| crystal | method | remark | unrelaxed work of separation [J/m²] |
|---|---|---|---|
| Ni3Co on amorphous HfO2 with 7 O/nm² between them | ML-r²SCAN | a learned potential made the glass | 2.65 |
| Mo3Ni on amorphous Al2O3 | ML-r²SCAN | a learned potential made the glass | 2.10 |
| ZrO₂/largely disordered Cd interface | ML-r²SCAN | a learned potential made the glass | 0.47 |
| ZrO₂/crystalline HfWC₂ interface, with 4.5 interfacial O atoms per nm² | ML-r²SCAN | a learned potential made the glass | 3.73 |
| crystalline MoZn on amorphous HfO2 | ML-r²SCAN | a learned potential made the glass | 1.86 |
| Al₂O₃/Mg₃Fe interface | ML-r²SCAN | a learned potential made the glass | 1.51 |
| Al₂O₃/crystalline Hf₃Be interface | ML-r²SCAN | a learned potential made the glass | 4.07 |
| HfSiO₄/Pt₃W interface | ML-r²SCAN | a learned potential made the glass | 0.89 |